Machine-learning estimates, not calculations

compound  method  remark  ideal work of separation [J m⁻²]
rhombohedral Ba3Nb2O8(01-12)/cubic CoCr2O4(110)  ML-r2SCAN+rVV10  -  1.7
B27-TiB(001)/PbFCl-type BaHCl(001)  ML-r2SCAN+rVV10  this method failed a lab check: work of separation  0.9
hexagonal Mo2GaC(0001)/γ′-Cu3Al(001)  ML-r2SCAN+rVV10  -  4.4
CsCl-type PrCd(100)/cubic SrTl(100)  ML-r2SCAN+rVV10  -  1.7
hexagonal Ti2AlC(0001)/trigonal CaZn2As2(0001)  ML-r2SCAN+rVV10  this method failed a lab check: work of separation  2.9
Pnma GdScO3(110) on Cmcm MgTi2O5(110)  ML-r2SCAN+rVV10  -  1.8
C-type Gd2O3(110)/cubic SiGe(110)  ML-r2SCAN+rVV10  -  1.8
tetragonal CsAuCl3(112)/cubic La2Hf2O7(110)  ML-r2SCAN+rVV10  -  0.4